Predictions of a model fitted to DFT for real and hypothetical materials (not calculations).

ML-r2SCAN+rVV10 run on RuO2(110) contact to monolayer BiOCl finished: rigid work of separation = 0.43 J m-2
ML-r2SCAN+rVV10 run on NbSe2 contact to monolayer PtS2 finished: rigid work of separation = 0.31 J m-2
ML-r2SCAN+rVV10 run on Al(111) contact to monolayer SnS2 finished: rigid work of separation = 6.66 J m-2
ML-r2SCAN+rVV10 run on NiSi2(110) contact to monolayer SnS finished: rigid work of separation = 0.62 J m-2
ML-r2SCAN+rVV10 run on graphite contact to monolayer WSi2N4 finished: rigid work of separation = 0.35 J m-2
ML-r2SCAN+rVV10 run on Pb(111) contact to monolayer PdSe2 finished: rigid work of separation = 0.48 J m-2
ML-r2SCAN+rVV10 run on Pb(100) contact to monolayer InSe finished: rigid work of separation = 0.30 J m-2
ML-r2SCAN+rVV10 run on monolayer PtS2 on VTe2 finished: rigid work of separation = 0.29 J m-2
ML-r2SCAN+rVV10 run on Rh(110) contact to monolayer GaS finished: rigid work of separation = 1.44 J m-2
ML-r2SCAN+rVV10 run on Pt(100) contact to monolayer SnSe2 finished: rigid work of separation = 3.19 J m-2
ML-r2SCAN+rVV10 run on monolayer SnSe2 on NiTe2 finished: rigid work of separation = 0.32 J m-2
ML-r2SCAN+rVV10 run on As(01-12) contact to monolayer MoSi2N4 finished: rigid work of separation = 0.32 J m-2
ML-r2SCAN+rVV10 run on monolayer PtS2 on TiC(100) finished: rigid work of separation = 0.69 J m-2
ML-r2SCAN+rVV10 run on TaN(110) contact to monolayer Sb2Te3 finished: rigid work of separation = 2.97 J m-2
ML-r2SCAN+rVV10 run on monolayer SnS on TaS2 finished: rigid work of separation = 0.44 J m-2
ML-r2SCAN+rVV10 run on Al(111) contact to monolayer TiS3 finished: rigid work of separation = 1.41 J m-2
ML-r2SCAN+rVV10 run on PdBi2 contact to monolayer BiOI finished: rigid work of separation = 0.29 J m-2
ML-r2SCAN+rVV10 run on Pt3Sn(111) contact to monolayer MoSi2N4 finished: rigid work of separation = 0.47 J m-2
ML-r2SCAN+rVV10 run on TiN(100) contact to monolayer MoS2 finished: rigid work of separation = 0.78 J m-2
ML-r2SCAN+rVV10 run on TaN(110) contact to monolayer GeS finished: rigid work of separation = 3.99 J m-2
ML-r2SCAN+rVV10 run on Cu(100) contact to monolayer InSe finished: rigid work of separation = 0.85 J m-2
ML-r2SCAN+rVV10 run on monolayer WSi2N4 on TaC(100) finished: rigid work of separation = 0.44 J m-2
ML-r2SCAN+rVV10 run on monolayer GaTe on In(001) finished: rigid work of separation = 0.31 J m-2
ML-r2SCAN+rVV10 run on monolayer MoSe2 on RhTe2 finished: rigid work of separation = 0.33 J m-2